Learned estimates of DFT results for real and hypothetical materials (not calculations).

Crystal	Space group	Theory	α_V/3 at room temperature (r2SCAN) [ppm/°C]
Zr₄Ti₃MoN₆	P-3m1, #164	ML-r²SCAN, quasi-harmonic to first order	6.8